Estimates, from a fitted model

compound | ML-estimated heat of formation [eV/at.]
Cd3As2F12: -2.2
CsZn₂F₅ (cesium zinc fluoride): -2.8
HoSeF: -3.1
Ga-Ni compound Ga₂Ni₃: -0.39
AlSbMo: -0.26
Cu₃Si (copper silicide) [Pnma]: -0.09
Hf-In compound HfIn: -0.30
Ba₄Cu₃F₁₄ (barium copper fluoride): -3.2
La-Au compound La₃Au₂: -0.70
Fe₂S₃ (iron sulfide): -0.54
CrSb₃ (chromium antimonide): -0.06
Nd₂MnSi₂S₈: -1.5
Ti₃SiAg₂I₆O₂₄: -1.3
Mg4Zn5N6: -0.52
Cl₄Mn: -1.0
In₂SiO₄F₂: -2.6
Ce2FeNi [Pm-3m]: -0.22
GdRhO₃ (gadolinium rhodium oxide): -2.5
Cu₀.₈₂₁Li₁₅.₅₉₉Si₄ (copper lithium silicide): -0.24
La₃VF₅ (lanthanum vanadium fluoride): -3.3
Nd₃Cr₂Sb₇ (neodymium chromium antimonide): -0.73
HfAl2.2Zn0.8: -0.43
Cs₂ErAgCl₆ (cesium erbium silver chloride): -2.2
Ba-Mg compound BaMg₃: -0.08
LiPr₂Br₇ (lithium praseodymium bromide): -2.2
Nd₂CrCoO₆ (neodymium chromium cobalt oxide): -2.9
LiHf₂Al₅O₁₂ (lithium hafnium aluminum oxide) [Pbam]: -3.5
Rb₃In₇O₁₂ (rubidium indium oxide): -1.9
Ba₂La₃Zr₄Li₃F₃₂: -4.0
NaH₂SeCl: -0.8
Nd₃Fe₃CuCO₁₁: -2.5
Zr-V compound Zr₃V₂: -0.05